Estimates, from a fitted model

Columns: ML-estimated band gap [eV]; ML-estimated volume per atom [Å³]; ML-estimated bulk modulus [GPa]; ML-estimated relative permittivity; ML-estimated Young's modulus [GPa]
Er0.0004In0.995B0.0096S0.995 is 1.9 23.5 35.0 15.2 49.9
RbBaAsS4 is 2.9 28.8 20.7 9.8 24.7
LaFe0.9Co0.1AsO is 0.32 17.61 92 26.7 116
Ho2CdS3.6Te0.4 is 2.3 25.6 70 12.3 64
Ca3Se3ITe8 is 1.1 31.5 28.9 21.3 35.3
Eu2Co0.95Cu0.05Ge2S6O is 2.0 22.2 51 10.1 61
Ag2MnGeS4 is 2.3 22.0 59 9.0 47.1
Cd3P0.4As0.6S4Br is 2.6 24.0 38.4 11.5 42.2
Cs2Cd0.47Hg5.53S7 is 1.7 27.6 36.8 15.6 35.3
Cu3AsTe0.07S3.93 is 1.3 18.58 79 12.8 81
Li3Au0.4Na0.6S2 is 3.0 16.89 38.3 9.7 60
SnSc1.7Bi0.3Te4 is 0.34 30.1 39.4 44.8 55
CuEu2InSe4 (space group F-43m, no. 216) is 1.6 25.8 48.6 13.4 56
SnGeTe3O12 is 3.7 13.57 52 10.8 96
Cs0.2K3.8Al4B19 is 1.6 11.70 115 10.7 217
Ba2CdS5 is 2.6 26.8 39.9 11.4 47.2
Ge2Cu3AgTe6 is 0.31 27.2 51 15.1 50.0
Cu1.8Ca0.2O is 2.2 13.33 97 9.0 41.3
Cu1.5Pt0.5C3N4H5SCl is 2.7 12.64 22.2 4.83 25.8
Ta3V2Ga3O17 is 3.1 12.34 132 18.0 161
GaN0.88P0.12 is 2.8 12.34 180 10.5 258
Ni2PbO2 is 1.4 13.74 76 21.2 80
Hf3SiS8 is 2.2 20.8 57 15.9 69
Nd3Mo(ClO2)3 is 3.1 15.67 96 16.5 113